Machine-learning estimates, not calculations

4H-silicon carbide in P6₃mc, hexagonal, chlorine atom occupying a silicon lattice site next to an indium atom occupying a silicon lattice site; ML-estimated HSE06 (remark: shallow levels aren't counted); (2+/1+) double donor level above the valence band: 1.23 eV
α-Al2O3 in R-3c, C on O's site next to Li on Al's site; surrogate HSE06 (remark: shallow levels aren't counted); (2-/3-) triple acceptor level above the valence band: 5.17 eV
monoclinic hafnia, niobium atom occupying a hafnium lattice site next to fluorine at an interstitial site; estimated HSE06 (remark: shallow levels aren't counted); (0/1-) acceptor level below the conduction band: 1.72 eV